Approximate values from a learned model for real and hypothetical materials (not calculations):

## cubic PbTiO3(110) on an orthorhombic perovskite LaCrO3(100) substrate
ML-r²SCAN+rVV10 with HSE06 band edges results
valence offset (film less substrate): -0.12 eV

## P-31m SrSb2O6(11-20) on F-43m ZnSe(110)
ML-r²SCAN+rVV10 with HSE06 band edges results
valence offset (film less substrate): -2.93 eV

## orthorhombic GeSe(001) on an orthorhombic Te2SO7(010) substrate
ML-r²SCAN+rVV10 with HSE06 band edges results
valence offset (film less substrate): 4.11 eV

## cubic NaBr(100) on a cubic La2Hf2O7(110) substrate
ML-r²SCAN+rVV10 with HSE06 band edges results
valence offset (film less substrate): 0.15 eV

## antifluorite K2Te(110) on a hexagonal GaN(11-20) substrate
ML-r²SCAN+rVV10 with HSE06 band edges results
valence offset (film less substrate): 0.68 eV

## P-4m2 AlInP2(100) [zincblende (110)] on R3c BiAlO3(11-20)
ML-r²SCAN+rVV10 with HSE06 band edges results
valence offset (film less substrate): 2.18 eV

## zinc-blende AgI(110) on a monoclinic HfO2(10-1) substrate
ML-r²SCAN+rVV10 with HSE06 band edges results
valence offset (film less substrate): 1.89 eV

## hexagonal InN(10-10) on a cubic LaAlO3(110) substrate
ML-r²SCAN+rVV10 with HSE06 band edges results
valence offset (film less substrate): 1.76 eV

## rhombohedral Ga2O3(10-11) on a trigonal AlPO4(0001) substrate
ML-r²SCAN+rVV10 with HSE06 band edges results
valence offset (film less substrate): -0.06 eV

## F-43m HoAuSn(110) on Cmce BaB2Se6(001)
ML-r²SCAN+rVV10 with HSE06 band edges results
remark: 4f levels left out
valence offset (film less substrate): 1.62 eV

## cubic RuSi(110) on a cubic GeTe(110) substrate
ML-r²SCAN+rVV10 with HSE06 band edges results
valence offset (film less substrate): -0.33 eV

## F-43m GaP(110) on P63/mmc GaS(0001)
ML-r²SCAN+rVV10 with HSE06 band edges results
valence offset (film less substrate): 0.41 eV

## F-43m YNiSb(110) on Pnma BaI2(001)
ML-r²SCAN+rVV10 with HSE06 band edges results
valence offset (film less substrate): 2.79 eV

## cubic BaO(100) on a cubic CsH(100) substrate
ML-r²SCAN+rVV10 with HSE06 band edges results
valence offset (film less substrate): 0.12 eV

## Fm-3m SrS(100) on F-43m AlP(110)
ML-r²SCAN+rVV10 with HSE06 band edges results
valence offset (film less substrate): -0.51 eV

## orthorhombic CaTiO3(100) on a monoclinic ScNbO4(010) substrate
ML-r²SCAN+rVV10 with HSE06 band edges results
valence offset (film less substrate): 0.04 eV